Surrogate-model predictions

| Formula | Theory | Remark | Ideal work of separation [J/m2] |
|---|---|---|---|
| SrTl(111) [Pm$\bar{3}$m] grown on MoS$_{2}$(0001) [P6$_{3}$/mmc] | surrogate r²SCAN+rVV10 | this method failed a lab check: work of separation | 1.13 |
| P63/m Ti3Se4(10-10) on Fm-3m La(111) | surrogate r²SCAN+rVV10 | - | 1.99 |
| I4/mmm Pt2Si(112) on I41/a SrWO4(001) | surrogate r²SCAN+rVV10 | this method failed a lab check: work of separation | 0.49 |
| NbIr(110) [P4/mmm] grown on KMgF$_{3}$(100) [Pm$\bar{3}$m] | surrogate r²SCAN+rVV10 | this method failed a lab check: work of separation | 1.11 |
| CsCl(110) [Pm$\bar{3}$m] grown on HfO$_{2}$(110) [Pca2$_{1}$] | surrogate r²SCAN+rVV10 | - | 0.66 |
| B$_{13}$C$_{2}$(01$\bar{1}$2) [R$\bar{3}$m] grown on Sn(100) [I4$_{1}$/amd] | surrogate r²SCAN+rVV10 | - | 1.9 |
| RbF(100) [Fm$\bar{3}$m] grown on NaAlF$_{4}$(010) [Cmcm] | surrogate r²SCAN+rVV10 | - | 0.37 |
| Ni(111) deposited on B-terminated NbB$_{2}$(0001) | surrogate r²SCAN+rVV10 | this method has passed no lab check, and failed one on pairs that react | 4.73 |